Crystal	Space group	Theory	Plasma frequency [eV]
Sc<sub>6</sub>AgAl<sub>3</sub>	R3	ML-r2SCAN	1.7
Ta<sub>6</sub>Mo<sub>5</sub>Si	P2/c	ML-r2SCAN	3.6
Fr<sub>2</sub>BaMn<sub>3</sub>F<sub>12</sub>	R-3m	ML-r2SCAN	1.1
Zr<sub>4</sub>Ti<sub>2</sub>GaAgBiC<sub>3</sub>	C2	ML-r2SCAN	2.6
V16Ga3CuPd8	R3m	ML-r2SCAN	1.8
Ti<sub>3</sub>CrC	P4/nmm	ML-r2SCAN	2.6
LiFeCo<sub>3</sub>Te<sub>5</sub>	Cm	ML-r2SCAN	1.5
Sr<sub>3</sub>Nb<sub>4</sub>Zn<sub>3</sub>Cu<sub>6</sub>W<sub>5</sub>	R3m	ML-r2SCAN	2.5
Mg<sub>2</sub>Rh<sub>9</sub>Zn	P4/mmm	ML-r2SCAN	4.8
La<sub>2</sub>Sc<sub>4</sub>In<sub>3</sub>Sb<sub>3</sub>	Pca2<sub>1</sub>	ML-r2SCAN	2.0
MgGa3Si2Ge6Pd28	C222	ML-r2SCAN	3.4
Y<sub>8</sub>Pt<sub>3</sub>Te<sub>4</sub>Se	P2<sub>1</sub>/m	ML-r2SCAN+rVV10	2.1
CaFe12B6	R-3m	ML-r2SCAN	3.0
Sc<sub>2</sub>CSe	Fd-3m	ML-r2SCAN	1.0
HfSc<sub>2</sub>Ir<sub>12</sub>	P1	ML-r2SCAN	3.6
Ni<sub>2</sub>Ru<sub>2</sub>Rh	C2/m	ML-r2SCAN	4.5